Machine-learning estimates, not calculations

According to ML-predicted HSE06, Ti_Zr + V_Zr complex, q = -4 in tetragonal ZrO2 has an activation energy for migration of 2.93 eV.

According to surrogate r2SCAN, Mo atom at an interstitial site in charge state +3 in In2O3 (bixbyite) has a migration barrier of 1.74 eV.

According to surrogate r2SCAN, S migration by the interstitial mechanism in CdTe in F-43m (zinc-blende, charge 0) has a migration energy of 0.57 eV.

According to ML-estimated HSE06, Co(i)^+2 in β-Ga2O3 has an activation energy for migration of 0.33 eV.

At the estimated r2SCAN level, vacancy-mediated Pd diffusion in Nb in Im-3m (bcc, on Nb's site, paired with a vacancy of Nb) shows a migration barrier of 1.25 eV.

At the surrogate r2SCAN level, the +4 state of interstitial Mn in Cu2O (cuprite) shows a migration barrier of 0.78 eV.

According to ML-HSE06, Ta migration by the vacancy mechanism in CaF2 in Fm-3m (fluorite-type, on Ca's site, paired with a vacancy of Ca, charge -1) has a migration barrier of 2.69 eV.

According to estimated HSE06, interstitial titanium diffusion in Ge in Fd-3m (diamond-cubic, charge +4) has a migration energy of 1.22 eV.

According to ML-predicted HSE06, the interstitial Co atom carrying total charge +2 in θ-Al2O3 has a migration enthalpy of 0.46 eV.

According to ML-predicted r2SCAN, interstitial Co with charge +2 in BN (zinc-blende) has a long-range migration barrier of 1.58 eV.

According to surrogate HSE06, the interstitial Re atom in charge state +2 in HfSiO4 in I41/amd (zircon-type) has a migration barrier of 1.32 eV.

At the surrogate r2SCAN level, Lu substituting Si and migrating via a Si vacancy carrying total charge +3 in 3C-SiC shows an activation energy for migration of 5.06 eV.

At the ML-r2SCAN level, the -2 state of Te on P moving with a neighbouring V_P in zinc-blende InP shows a diffusion barrier of 2.72 eV.

At the ML-r2SCAN level, Nb migration by the interstitial mechanism in WSe2 in P63/mmc (bulk 2H, charge +1) shows a migration enthalpy of 1.6 eV.

At the ML-estimated r2SCAN level, Ru migration by the interstitial mechanism in ZnS in F-43m (zinc-blende, charge +1) shows a migration energy of 0.64 eV.

According to ML-HSE06, Re atom at an interstitial site in charge state +5 in rutile SnO2 has a migration barrier of 1.67 eV.

At the ML-predicted r2SCAN level, interstitial bromine diffusion in YF3 in Pnma (orthorhombic, charge -1) shows an activation energy for migration of 0.79 eV.

At the ML-predicted r2SCAN level, Ta atom at an interstitial site in the +1 charge state in GaP (zinc-blende) shows a long-range migration barrier of 1.6 eV.

According to ML-estimated r2SCAN, Pt substituting Si and migrating via a Si vacancy with charge 0 in Si in Fd-3m (diamond-cubic) has an activation energy for migration of 1.45 eV.

At the ML-predicted r2SCAN level, the +3 state of Br(i) in ZnSe in F-43m (zinc-blende) shows a diffusion barrier of 1.03 eV.

According to ML-estimated HSE06, Au atom at an interstitial site, q = +1 in rhombohedral LaAlO3 has a diffusion barrier of 1.14 eV.

At the ML-estimated HSE06 level, interstitially diffusing Si in charge state +4 in MoS2 (bulk 2H) shows a migration barrier of 1.69 eV.

At the surrogate r2SCAN level, Sn migration by the vacancy mechanism in GaSb in F-43m (zinc-blende, on Ga's site, paired with a vacancy of Ga, charge +2) shows a migration barrier of 1.9 eV.

At the surrogate r2SCAN level, the +3 state of diffusing Br interstitials in β-Si3N4 shows a migration enthalpy of 0.59 eV.

At the ML-r2SCAN level, substitutional F on the O sublattice diffusing with a O vacancy with charge +3 in tetragonal SrTiO3 shows an activation energy for migration of 0.73 eV.

At the surrogate r2SCAN level, Ta_i in charge state +3 in wurtzite BeO shows a diffusion barrier of 1.84 eV.

According to ML-estimated r2SCAN, Mn_Ga bound to a nearest-neighbour Ga vacancy in the +1 charge state in GaAs (zinc-blende) has a rate-limiting migration barrier of 2.19 eV.

At the surrogate HSE06 level, interstitial Sb with charge +3 in SnO in P4/nmm (tetragonal) shows a migration enthalpy of 1.14 eV.

According to ML-predicted r2SCAN, W migration by the interstitial mechanism in Y2O3 in Ia-3 (bixbyite, charge +3) has an activation energy for migration of 2.07 eV.

According to ML-r2SCAN, Co_i^+2 in anatase TiO2 has a migration barrier of 0.74 eV.

At the ML-predicted r2SCAN level, N on interstitial sites with charge -3 in monoclinic HfO2 shows a long-range migration barrier of 2.33 eV.

At the ML-predicted r2SCAN level, interstitial Pt diffusion in InGaAs2 in P-4m2 (ordered zinc-blende, charge 0) shows a long-range migration barrier of 0.52 eV.